Q: What does ML-r²SCAN with HSE06 band edges give for a Co dopant on a Cu site (Co_Cu) in tetragonal CuAl3As2Se2 (space group P-4m2) (in the growth limit that most favours this defect) (remark: further charges may be stable)?
A: The ΔE_f(q = +1) with the Fermi energy at the VBM is -0.22 eV.

Q: What does ML-r²SCAN with HSE06 band edges give for N on O's site in Ca3TeO6 (space group P21/c) (in the growth that favours it most) (remark: further charges may be stable)?
A: The ΔE_f(q = +1) with the Fermi energy at the VBM is 2.46 eV.

Task: estimate the ML-r²SCAN+rVV10 with HSE06 band edges result for S on Ge's site in TlGeS3 (space group P21/c) (in the growth that favours it most) (remark: further charges may be stable).
Answer: ΔE_f(q = +1) with the Fermi energy at the VBM 1.23 eV

Q: What does ML-r²SCAN with HSE06 band edges give for a H interstitial defect (H_i) in monoclinic Ge5Si11 (space group Cm) (in the growth limit that most favours this defect) (remark: further charges may be stable)?
A: The ΔE_f(q = +1) with the Fermi energy at the VBM is 1.72 eV.